Approximate values from a learned model (not first-principles results)

Task: estimate the ML-r2SCAN result for ScPtIn4 (space group Cmcm).
Answer: Drude plasma energy ħΩ_p 4.03 eV